## monoclinic Y2Si2O7(110)/cubic Ag2O(100)
ML-r²SCAN+rVV10 results
shortest distance across: 2.1 Å

## NaLiZnPo2 (I-4m2, no. 119)
ML-r²SCAN shifted to the HSE06 gap+SOC results
onset of direct absorption at 1 per μm: 0.7 eV